Learned estimates of DFT results for possibly hypothetical materials (not calculations):

- Ba4TeSe3 (Pmmm): ML-r2SCAN + SOC spin-splitting strength α in the conduction band 0.0000 eV Å
- Tl₂AgTaS₄ (P2₁/c): ML-r2SCAN + SOC spin-splitting strength α in the conduction band 0.0000 eV Å
- Sn₂CdI₆ (P3̄1m): ML-r2SCAN + SOC spin-splitting strength α in the conduction band 0.0000 eV Å
- N₁₈H₂₀O₄ (P1̄): ML-r2SCAN + SOC spin-splitting strength α in the conduction band 0.0000 eV Å
- Ba₆N₃HBr₂ (P3̄m1): ML-r2SCAN + SOC spin-splitting strength α in the conduction band 0.0000 eV Å
- Sr₆BiSb₂I₃ (C2/m): ML-r2SCAN + SOC spin-splitting strength α in the conduction band 0.0000 eV Å
- Rb2Zn(SeO3)2 (R-3m): ML-r2SCAN + SOC spin-splitting strength α in the conduction band 0.0000 eV Å
- Rb5IF4 (C2/m): ML-r2SCAN + SOC spin-splitting strength α in the conduction band 0.0000 eV Å
- SrWON₂ (Pmc2₁): ML-r2SCAN + SOC spin-splitting strength α in the conduction band 0.3516 eV Å
- C₂H₂BSF₃O (P1̄): ML-r2SCAN + SOC spin-splitting strength α in the conduction band 0.0000 eV Å
- CuC₂N₈·H₂O (C2/c): ML-r2SCAN + SOC spin-splitting strength α in the conduction band 0.0000 eV Å
- CaSrNF (R3m): ML-r2SCAN + SOC spin-splitting strength α in the conduction band 0.0561 eV Å
- BaBiCuS3 (Cmcm): ML-r2SCAN + SOC spin-splitting strength α in the conduction band 0.0000 eV Å
- LaMnAu₃S₇ (Pnna): ML-r2SCAN + SOC spin-splitting strength α in the conduction band 0.0000 eV Å
- Sr₂YSnN₃ (Pnma): ML-r2SCAN + SOC spin-splitting strength α in the conduction band 0.0000 eV Å
- KNaAs₃ (Ibam): ML-r2SCAN + SOC spin-splitting strength α in the conduction band 0.0000 eV Å
- Ba₃(GeO₃)Cl₄ (Cc): ML-r2SCAN + SOC spin-splitting strength α in the conduction band 0.0665 eV Å
- Rb₂Ti₃Ga₂Ge₃O₁₆ (P2₁/c): ML-r2SCAN + SOC spin-splitting strength α in the conduction band 0.0000 eV Å
- Rb2Na3Zr6Pd6O19 (Pna21): ML-r2SCAN + SOC spin-splitting strength α in the conduction band 0.0624 eV Å
- Ca₈As₅I (I4̄): ML-r2SCAN + SOC spin-splitting strength α in the conduction band 0.0716 eV Å
- Ba₁₆Ta₇NbAs₃N₂₁ (P1̄): ML-r2SCAN + SOC spin-splitting strength α in the conduction band 0.0000 eV Å
- La2Se2O (Pnma): ML-r2SCAN + SOC spin-splitting strength α in the conduction band 0.0000 eV Å
- La₃NbO₄Te₂F₂ (Pnma): ML-r2SCAN + SOC spin-splitting strength α in the conduction band 0.0000 eV Å
- yttrium hexacyanocobaltate(III) (P6₃/mmc): ML-r2SCAN + SOC spin-splitting strength α in the conduction band 0.0000 eV Å